* tetragonal GeO2(110)/cubic MgS(100) interface: ML-r2SCAN+rVV10 with HSE06 band edges conduction offset (film less substrate) -2.3 eV
* Fm-3m RbF(100) on F-43m YNiBi(110), fit 3: ML-r2SCAN+rVV10 with HSE06 band edges conduction offset (film less substrate) 0.6 eV